# Predictions of a model fitted to DFT for real and hypothetical materials (not simulated directly)

[ML-G0W0 with spin-orbit coupling] Tl2Li4S3 in I4/mmm: predicted bandgap = 2.1 eV